Surrogate-model predictions

Q: What does ML-r2SCAN+rVV10 give for orthorhombic Rh2S3(100)/orthorhombic Ba2PdF6(100)?
A: The work of separation is 1 J/m².

Task: estimate the ML-r2SCAN+rVV10 result for hexagonal Co(0001)/cubic K2SiF6(111) (remark: this method failed a lab check: work of separation).
Answer: work of separation 0.26 J/m²

Q: What does ML-r2SCAN+rVV10 give for P63mc Ru7B3(10-10) on I4/mmm Li2CN2(101) (remark: this method failed a lab check: work of separation)?
A: The work of separation is 1.2 J/m².

Task: estimate the ML-r2SCAN+rVV10 result for Y(0001) bonded to Mg-terminated MgB2(0001) (aluminium diboride structure) (remark: this method has passed no lab check, and failed one on pairs that react).
Answer: work of separation 2.04 J/m²

Task: estimate the ML-r2SCAN+rVV10 result for face-centered cubic Pt(100)/tetragonal Cu2CdSiTe4(110) (remark: this method failed a lab check: work of separation).
Answer: work of separation 2.4 J/m²

Q: What does ML-r2SCAN+rVV10 give for orthorhombic Pd3B(001)/orthorhombic Bi2S3(100) (remark: this method failed a lab check: work of separation)?
A: The work of separation is 1.02 J/m².

Q: What does ML-r2SCAN+rVV10 give for tetragonal KAgO(110)/tetragonal BaMoO4(101)?
A: The work of separation is 0.72 J/m².

Task: estimate the ML-r2SCAN+rVV10 result for cubic CaO(100)/tetragonal BaS3(001).
Answer: work of separation 0.32 J/m²

Task: estimate the ML-r2SCAN+rVV10 result for P63/mmc Cd(0001) on P213 PdGa(100).
Answer: work of separation 1.65 J/m²

Task: estimate the ML-r2SCAN+rVV10 result for hexagonal MgB2(10-10)/half-Heusler NdPdBi(110) (remark: this method failed a lab check: work of separation).
Answer: work of separation 2.51 J/m²

Q: What does ML-r2SCAN+rVV10 give for A15 Cr3Si(110)/MAX-phase V2GaC(10-10)?
A: The work of separation is 3.37 J/m².

Task: estimate the ML-r2SCAN+rVV10 result for La(111) bonded to TaN-terminated TaN(10−11) (tungsten carbide structure) (remark: this method has passed no lab check, and failed one on pairs that react).
Answer: work of separation 3.2 J/m²

Task: estimate the ML-r2SCAN+rVV10 result for cubic TaC(100)/body-centered cubic Mo(111).
Answer: work of separation 3.26 J/m²

Task: estimate the ML-r2SCAN+rVV10 result for delafossite PtCoO2(0001)/cubic Ir3Ge7(110).
Answer: work of separation 4.69 J/m²

Task: estimate the ML-r2SCAN+rVV10 result for Pm-3m Pd3Sn(110) on P63/mmc Ti2AlC(0001).
Answer: work of separation 4.38 J/m²

Task: estimate the ML-r2SCAN+rVV10 result for P-421c Pd4Se(001) on R-3c NaNO3(10-11) (remark: this method failed a lab check: work of separation).
Answer: work of separation 0.66 J/m²